Learned estimates of DFT results for possibly hypothetical materials

* amorphous Te70Al23Mo7 oxide: ML-r²SCAN+rVV10 (remark: a learned potential made the glass) modulus of elasticity in tension 51 GPa